AgMg2InS4 (I-42m), (102) surface; ML-r²SCAN; ionization energy: 5.97 eV
interface of InxAl1−xN (x = 0.3125) with AlxGa1−xN (x = 0.0625) on a (0001) AlN substrate; ML-HSE06+SOC (remark: this method failed a lab check); hole barrier from the first layer into the second: 0.09 eV
YPd3/GaP(100) metal-semiconductor junction; ML-r²SCAN with HSE06 band edges (remark: this method failed a lab check); electron barrier: 1.15 eV
Na(110) on Na2O(111) (antifluorite structure); ML-r²SCAN+rVV10 with HSE06 band edges; electron barrier: 1.09 eV
Ta10TiFe4Au2 (F-43m); ML-r²SCAN; predicted band gap: 0.00 eV
BeSnBi2 (P4/mmm), neutral Be vacancy (V_{Be}), Be-rich; ML-r²SCAN; formation energy: -0.33 eV
CrB on Si(001); ML-r²SCAN with HSE06 band edges (remark: this method failed a lab check); electron barrier: 0.57 eV
Li2SnO3 (Cmc21); ML-HSE; electronic permittivity: 3.07